Formula & Symmetry & Functional & Cohesive energy with SOC [eV atom⁻¹] \\
\hline
BaMnSi2O6 & Cmcm & ML-DFT (r2SCAN) & 6.1 \\
Hg2CdTeS2 & Cmc21 & ML-r2SCAN+rVV10 & 2.2 \\
Fr2Se2 & Immm & ML-r2SCAN+rVV10 & 2.7 \\
Ba5Ca5Cu4Sn2 & Pmm2 & ML-DFT (r2SCAN) & 2.9 \\
MnV3S & Pm-3m & ML-DFT (r2SCAN) & 4.5 \\
GeTiCu4Ga2 & P4/mmm & ML-DFT (r2SCAN) & 3.8 \\
Zn10CuPd2Au10 & C2/m & ML-DFT (r2SCAN) & 3.0 \\
HfTaGaC & P-3m1 & ML-DFT (r2SCAN) & 6.7 \\
Y2HfZr6 & C2/m & ML-DFT (r2SCAN) & 5.2 \\
CaMgIr & Imma & ML-DFT (r2SCAN) & 3.8 \\
Hg2SiTe4 & I-4 & ML-r2SCAN+rVV10 & 2.3 \\
MgPtAu2 & P21/m & ML-DFT (r2SCAN) & 4.0 \\
BaIn2Ge & P21/m & ML-DFT (r2SCAN) & 3.1 \\
HfSc6Te2AsS4 & P-3m1 & ML-DFT (r2SCAN) & 5.3 \\
VMnPd6 & P4/mmm & ML-DFT (r2SCAN) & 4.4 \\
Cs2SiCl4 & Pnma & ML-r2SCAN+rVV10 & 3.5 \\